{"formula": "orthorhombic Ba6Ca7F26", "sg": "Immm, #71", "xc": "ML-DFT (r2SCAN)", "infrared intensity sum [km/mol]": 9699}
{"formula": "cubic potassium cadmium fluoride", "sg": "Pm-3m, #221", "xc": "ML-r2SCAN+U and HSE06", "infrared intensity sum [km/mol]": 958}